# Values estimated by a neural network for known or invented materials (not simulated directly)

ML-r2SCAN+rVV10 run on glassy In–Ge–Zr–W–O (13.1 at.% In, 12.4 at.% Ge, 5.5 at.% Zr, 3.4 at.% W and 65.6 at.% O) (remark: a learned potential made the glass) finished: density = 5.73 g/cm^3
ML-r2SCAN+rVV10 with HSE06 band edges run on Pd(100)/1L PtSe2 junction (remark: this method failed a lab check) finished: n-SBH = 1.12 eV
ML-DFT-r2SCAN run on Fr2BaY2O7 (space group I4/mmm) finished: hole eff. mass = 3.05 m0
ML-r2SCAN+rVV10 with HSE06 band edges run on AgI(110) [F-43m]/ZnGa2O4(110) [Fd-3m] finished: VBO (film − the substrate) = 2.44 eV
ML-r2SCAN with HSE06's shift run on glassy Nb–Y–Ta–Ti–O (12.8 at.% Nb, 7.8 at.% Y, 7.2 at.% Ta, 3.4 at.% Ti and 68.7 at.% O) (remark: a learned potential made the glass; this method failed a lab check) finished: estimated optical band gap Eg from the Tauc plot = 4.35 eV
ML-r2SCAN+U run on monoclinic V2Ni2O7 (space group C2/m) finished: ΔEf = -1.94 eV/atom
ML-DFT-HSE06 run on orthorhombic InMgLiS3 (space group Imm2) finished: estimated energy gap = 2.60 eV
ML-r2SCAN+rVV10 run on tetragonal InAlTe10Se2 (space group P4/mmm) finished: bulk modulus K = 34.4 GPa
ML-optB86b-vdW run on hexagonal Ca4Sr2N3 (space group P-6m2) finished: ΔEf = -0.79 eV/atom
ML-r2SCAN+rVV10 with HSE06 band edges run on Ti(0001)/1L PdS2 junction (remark: this method failed a lab check) finished: n-SBH = 1.38 eV
ML-DFT-HSE06 run on Y2ZrO5 (space group P21/c) finished: ΔEf = -3.65 eV/atom
ML-DFT-r2SCAN run on amorphous SiO2/HfO2 interface modified by an oxide layer of 50 at.% Ge and 50 at.% Ra on a cation basis (remark: a learned potential made the glass; this method failed a lab check; the HfO2 is largely crystalline) finished: Vth shift = -0.783 V
ML-r2SCAN with HSE06 band edges run on cubic ZrOTe (space group P2_13), Te_O, in the growth regime where the defect forms most readily (remark: further charges may be stable) finished: formation energy with the Fermi level at midgap = 3.17 eV
ML-r2SCAN+D3 run on amorphous Si20Se65Te15 (remark: a learned potential made the glass) finished: estimated band gap excluding tail states = 1.63 eV
ML-DFT-r2SCAN run on orthorhombic In2TiSi (space group Cmcm) finished: ΔEf = -0.16 eV/atom
ML-r2SCAN+rVV10 with HSE06 band edges run on ZrNi3(0001) [P6_3/mmc] on top of ZnF2(100) [P4_2/mnm] (remark: this method failed a lab check) finished: n-SBH = 1.34 eV
ML-DFT-r2SCAN run on monoclinic Sn2Ni3Rh (001) surface (space group P2_1/m) finished: work function = 4.55 eV
ML-DFT-r2SCAN run on rhombohedral CrTi4S8 (space group R-3m) finished: modulus of rigidity = 50 GPa
ML-DFT-r2SCAN run on cubic TiBa2SiO6 (210) surface (space group Fm-3m) finished: surface energy = 0.76 J/m2
ML-DFT-r2SCAN run on trigonal AlGaZnF6 (space group P312) finished: estimated energy gap = 4.56 eV
ML-r2SCAN+rVV10 run on cubic Tl3Be4RbCl12 (space group Pn-3m) finished: estimated energy gap = 5.09 eV
ML-r2SCAN with HSE06 band edges run on Ti2N on a 6H-SiC(0001) substrate (remark: this method failed a lab check) finished: n-SBH = 1.07 eV
ML-HSE06 on a learned potential's paths run on cubic MgSe (space group Fm-3m), selenium vacancy (V_Se) diffusion, ion charge: -2, path: the easiest finished: migration energy = 1.50 eV
ML-DFT-HSE06 run on monoclinic C14H11ClN2O4S (space group P2_1) finished: estimated energy gap = 3.78 eV
ML-r2SCAN with hybrid band edges run on P0.8B0.2O2.3 deposited on GaN (remark: a learned potential made the glass; this method failed a lab check) finished: CBO (insulator − the semiconductor) = 4.89 eV
ML-r2SCAN+rVV10 with HSE06 band edges run on Ni(111)/ZnWO4(010) interface finished: n-SBH = 0.63 eV
ML-DFT-r2SCAN run on LiCe(BH4)4 (space group P42/m) finished: electron effective mass m* = 48 m0
ML-DFT-r2SCAN run on tetragonal V2Mg2O7 (110) surface (space group P4/mbm), from the bulk band edges finished: E_vac − E_VBM = 7.98 eV
ML-DFT-r2SCAN run on monoclinic InNbTa4 (010) surface (space group C2/m) finished: work function = 4.54 eV
ML-r2SCANh run on monoclinic SnAgCuIn2S5 (space group Pm) finished: ΔEf = -0.56 eV/atom
an ML model of the study of a defect (r2SCAN, against HSE06's band edges) run on orthorhombic AlGaSc2Te6 (space group Pmn2_1), Tb_Ga (remark: further charges may be stable) finished: energy of formation of the defect with the Fermi energy at the gap centre, in the growth limit that favours it = 1.28 eV
ML-DFT-r2SCAN run on orthorhombic CuS (space group Cmcm) finished: ΔEf = -0.24 eV/atom